We used a machine-learned model to estimate what the named method would give for every value below; these are not calculations or measurements. Some random noise has been added.

For Zn(0001) deposited over 1/2 ML of Si on CrB-structured TaB(111) (remark: not checked against measurements), the relaxed separation work at the ML-DFT-r2SCAN level of theory is about 0.9 J/m2.
The relaxed work of separation obtained with ML-r2SCAN+rVV10 for Ca(001) bonded to aluminium diboride-structured ScB2(10-11) with Cl at a coverage of 1/2 ML in between (remark: this method has passed no lab check, and failed one on pairs that react) is about 1.91 J/m2.
ML-DFT-r2SCAN puts the work of separation (relaxed separated slabs minus the joined interface, per unit area, with the impurity on its preferred side) for a layer of Ru(0001) on a substrate of HfO2(111) (baddeleyite type) with N at an areal density of 2.1 nm^-2 sandwiched between them (remark: not checked against measurements) at about 0.7 J/m2.
ML-r2SCAN+rVV10 predicts the film-substrate work of separation (including relaxation, with the impurity remaining on the surface where it is more stable) for the Pd(111)/wurtzite-structured ZnO(10-10) interface with Mn at a coverage of 1/4 ML (remark: this method failed a lab check: a work of adhesion's change between two substrates) to be 2.1 J/m2.
With the ML-DFT-r2SCAN functional, the relaxed adhesion energy (work per area to split the interface, minimized over which surface keeps the impurity) for a layer of Pb(111) on a substrate of Ti-terminated 211 MAX-structured Ti2AlC(0001) with 2.8e14 atoms/cm² of Ti sandwiched between them (remark: not checked against measurements) works out to 2.5 J/m2.
The value we adopt for the ML-r2SCAN+rVV10 relaxed adhesion energy (work per area to split the interface, minimized over which surface keeps the impurity) of an interface holding 6.9e14 C atoms per square centimetre between Ga(010) and Sr-terminated cubic perovskite-structured SrVO3(001) (remark: this method has passed no lab check, and failed one on pairs that react) is 0.82 J/m2.
According to ML-r2SCAN+rVV10, the relaxed separation energy per unit area for the interface between Ni(001) and In2O3(110) (bixbyite type) containing S at 6.9 atoms per nm² (remark: this method failed a lab check: a work of adhesion's change between two substrates) equals 0.35 J/m2.
In the case of the TiAl(101)/rutile-structured IrO2(100) boundary decorated with 1.4e14 N atoms per square centimetre (remark: not checked against measurements), the work of separation (relaxed, with the impurity staying on whichever surface gives the lower energy) from ML-DFT-r2SCAN is 5.3 J/m2.
Here the relaxed work of adhesion for Pd(001) deposited over Si at 10.7 atoms per nm² on HfO2(-111) (baddeleyite type) (remark: not checked against measurements) is given by ML-DFT-r2SCAN as 1.0 J/m2.
Property: relaxed adhesion energy (work per area to split the interface, minimized over which surface keeps the impurity); system: a film of Fe(110) on MnP-structured NiGe(011) with C at a dose of 4.7e14 cm^-2 at the interface (remark: this method has passed no lab check, and failed one on pairs that react); ML-r2SCAN+rVV10 value: 2.5 J/m2.
Evaluating the relaxed separation energy per unit area for the Pb(001)/Fe2P-structured Pd2Si(10-11) stack with N impurities at 1.2e15 cm⁻² between the layers (remark: this method has passed no lab check, and failed one on pairs that react) with ML-r2SCAN+rVV10 gives 0.48 J/m2.
ML-r2SCAN+rVV10 | Pd(111) deposited over S at a coverage of 0.56 ML on HfO2(210) (polar orthorhombic hafnia type) (remark: this method failed a lab check: a work of adhesion's change between two substrates) | work of separation after relaxation | about 0.9 J/m2
[ML-DFT-r2SCAN] The impurity-modified work of separation for NiAl(110) in contact with FeSi-structured CoSi(001) across an interface containing Cl at a coverage of 0.45 ML (remark: not checked against measurements) is about 0.3 J/m2.
Based on ML-DFT-r2SCAN, the work of separation after relaxation for Pt(111) bonded to rutile-structured IrO2(110) with Cl at 8.8 atoms per nm² in between (remark: not checked against measurements) is estimated at 0.6 J/m2.
Modelling the Co(0001)/fluorite-structured ThO2(111) interface after the addition of 1/4 ML of O (remark: not checked against measurements) with ML-DFT-r2SCAN, one finds that the work of separation (relaxed, with the impurity staying on whichever surface gives the lower energy) is about 0.8 J/m2.
For fluorite-structured CaF2(111) coated with Sn(100), with 1.1e15 S atoms per square centimetre at the boundary (remark: not checked against measurements), we find the ML-DFT-r2SCAN work of separation (relaxed, with the impurity staying on whichever surface gives the lower energy) to be 0.18 J/m2.
